# Learned estimates of DFT results for known or invented materials (not simulated directly)

Compound, Theory, Remark, εs
amorphous LaPbBaOx (La:Pb:Ba = 65:17:18), ML-r2SCAN, a learned potential made the glass, 22.2
amorphous Y7S69Se19Bi5, ML-r2SCAN, a learned potential made the glass, 8.2
amorphous Al47Zn22Sn21Ga10 oxide, ML-r2SCAN, a learned potential made the glass, 11.2
amorphous InZnWOx (In:Zn:W = 62:28:10), ML-r2SCAN, a learned potential made the glass, 16.9
amorphous SiPBOx (Si:P:B = 53:24:23), ML-r2SCAN, a learned potential made the glass, 3.97
amorphous Zr53Ta31Al16 oxide, ML-r2SCAN, a learned potential made the glass, 19.7
amorphous Si49La27Ti24 oxide, ML-r2SCAN, a learned potential made the glass, 12.8
amorphous AlLaZrOx (Al:La:Zr = 53:43:4), ML-r2SCAN, a learned potential made the glass, 16.5
"amorphous Ge–Se–S (8 at.% Ge, 51 at.% Se and 41 at.% S)", ML-r2SCAN, a learned potential made the glass, 6.28
amorphous P53N41La6 oxide, ML-r2SCAN, a learned potential made the glass, 7.48
amorphous HfKTiOx (Hf:K:Ti = 44:31:25), ML-r2SCAN, a learned potential made the glass, 15.0
"amorphous Al-Ge-O-N (cation ratio Al:Ge = 72:28, N/(N+O) = 0.22)", ML-r2SCAN, a learned potential made the glass, 9.5
amorphous BaHfSiOx (Ba:Hf:Si = 54:27:19), ML-r2SCAN, a learned potential made the glass, 13.8
amorphous SiYAlZrOx (Si:Y:Al:Zr = 36:25:24:15), ML-r2SCAN, a learned potential made the glass, 10.6
amorphous TiHfZrTaOx (Ti:Hf:Zr:Ta = 35:30:28:7), ML-r2SCAN, a learned potential made the glass, 23.3
amorphous AlBHfOx (Al:B:Hf = 63:26:11), ML-r2SCAN, a learned potential made the glass, 8.3
amorphous CaSiAlOx (Ca:Si:Al = 45:29:26), ML-r2SCAN, a learned potential made the glass, 9.2
"amorphous Sn–Ge–S (19 at.% Sn, 14 at.% Ge and 67 at.% S)", ML-r2SCAN, a learned potential made the glass, 10.6
amorphous Sn61In32Sr7 oxide, ML-r2SCAN, a learned potential made the glass, 14.9
amorphous TiZrTaOx (Ti:Zr:Ta = 87:9:4), ML-r2SCAN, a learned potential made the glass, 31.1
amorphous SnGeAlOx (Sn:Ge:Al = 62:26:12), ML-r2SCAN, a learned potential made the glass, 12.5
"amorphous Hf-In-O-N (cation ratio Hf:In = 72:28, N/(N+O) = 0.42)", ML-r2SCAN, a learned potential made the glass, 23.3
amorphous Co59Y25Si16 oxide, ML-r2SCAN, a learned potential made the glass, 13.4
amorphous TaWOx (Ta:W = 62:38), ML-r2SCAN, a learned potential made the glass, 15.9
amorphous Mg44S35Se21, ML-r2SCAN, a learned potential made the glass, 10.2
amorphous BiGeLaOx (Bi:Ge:La = 54:31:15), ML-r2SCAN, a learned potential made the glass, 20.3
amorphous Ni70Te30 oxide, ML-r2SCAN, a learned potential made the glass, 14.4
amorphous YTaZnOx (Y:Ta:Zn = 60:21:19), ML-r2SCAN, a learned potential made the glass, 19.4
amorphous Sc54Hf46 oxide, ML-r2SCAN, a learned potential made the glass, 20.1
"amorphous Si-Ca-Y-O-N (cation ratio Si:Ca:Y = 57:29:14, N/(N+O) = 0.47)", ML-r2SCAN, a learned potential made the glass, 11.4
amorphous TaBaHfOx (Ta:Ba:Hf = 69:20:11), ML-r2SCAN, a learned potential made the glass, 17.2
"amorphous B-Al-O-N (cation ratio B:Al = 95:5, N/(N+O) = 0.28)", ML-r2SCAN, a learned potential made the glass, 4.18